These notes report only estimates from a machine-learned model of what the named methods would give, not calculations or measurements. Some random noise has been added.

With surrogate HSE06, the binding energy for neutral pair from neutral constituents (positive if bound) for a vacancy–Pt defect pair (V_As–Pt_i) in cubic GaAs is 3.5 eV.
Using surrogate HSE06, we find that the complex binding energy (positive = bound) for neutral defects for C on Hf's site next to N on O's site in monoclinic HfO2 (P21/c) is 0.46 eV.
Within surrogate r²SCAN, the segregation energy (dopant energy at the best interface site minus that inside the semiconductor) for one B atom in an interstitial position at the interface of Ge (110) with an overlayer of YNi (relaxed from COD 2106095) (remark: an idealized interface) comes to -1.8 eV.
For the segregation energy (final minus initial energy as the dopant leaves the semiconductor interior for the best interface site) for Te on a host lattice site at an interface site in the ZrMo2/Si (111) stack (remark: an idealized interface), the surrogate r²SCAN value is -2.2 eV.
For reference, the surrogate HSE06 binding energy (separated minus paired, all defects neutral) for the 1NN complex of a single Pt adatom with Y occupying one Mo site in 1L MoS2 is 2.4 eV.
Checked the surrogate HSE06 pairing energy (neutral defects, positive = bound) for the Re-Zn pair (Re_Zr–Znᵢ) in zircon (ZrSiO₄) and got 4.37 eV.
